{"compound": "monolayer Sb2Te3 on Bi(0001)", "method": "ML-r2SCAN+rVV10 with HSE06 band edges", "remark": "this method failed a lab check", "n-type Schottky barrier height [eV]": -0.25}
{"compound": "La2Al4InP3 (lanthanum aluminum indium phosphide)", "space_group": "P1, triclinic", "method": "ML-r²SCAN", "E_f [eV atom⁻¹]": -0.77}